Formula	Space group	Case	Method	Remark	Result
AsAl3	Pm-3m, no. 221	(111) face	ML-DFT-r2SCAN	-	workfunction 4.17 eV
NiGe contact on InAlP2(001)	-	-	ML-DFT-r2SCAN	-	interfacial energy per unit area (γ_int) 1.00 J/m^2
HfLaSiOx glass (Hf:La:Si = 61:24:15)	-	-	ML-r2SCAN+rVV10	a learned potential made the glass	E-modulus 113 GPa
Bi3Mg23La8	Fm-3m, no. 225	-	ML-DFT-PBEsol	-	ρ(300 K) 125 micro-ohm cm
ZnBi2O5	P2_1/c, no. 14	-	ML-DFT-r2SCAN	-	CBM effective mass 1.46 m_e
PtSi(210) with a Li(110) overlayer	-	-	ML-r2SCAN+rVV10	this method failed a lab check	work of separation W_sep 2.43 J/m^2
Bi2AgCuSr2Se2S12	P2_1/c, no. 14	-	ML-DFT-r2SCAN	-	CBM effective mass 1.05 m_e
Cu3RbTeSeS3	P-1, no. 2	-	ML-DD-r2SCANH with spin-orbit coupling	-	estimated bandgap 1.47 eV
GaZnGeOx glass (Ga:Zn:Ge = 50:32:18)	-	-	ML-r2SCAN+rVV10	a learned potential made the glass	E-modulus 95 GPa
PrPt2(110) (Fd-3m) on top of WSe2(0001) (P6_3/mmc)	-	-	ML-r2SCAN+rVV10	this method failed a lab check	work of separation W_sep 0.98 J/m^2
Fm-3m SrF2(111) on Pmc21 InGaN2(100) [wurtzite (11-20)]	-	-	ML-r2SCAN+rVV10	this method failed a lab check	work of separation W_sep 0.92 J/m^2
amorphous Hf65Zr35 oxynitride with 15% N	-	-	ML-r2SCAN+rVV10	a learned potential made the glass	dens. 8.26 g cm⁻³